Estimated by a model fitted to DFT

TaSi2(10-11)/NbGe2(10-11) interface by ML-estimated r2SCAN+rVV10 → W_sep 3.7 J/m^2
Ta2O5(110)/LiBr(100) interface by ML-estimated r2SCAN+rVV10 → W_sep 0.62 J/m^2